Compound & Symmetry & Theory & Result \\
\hline
hexagonal thallous arsenate (Tl$_3$AsO$_4$) & P6$_3$ & ML-r²SCAN & largest longitudinal g 129 mV m/N \\
SrHBr & P4/nmm & ML-r2SCAN+rVV10 shifted to the HSE06 gap & refractive index at 589 nm (across c) 2.0 \\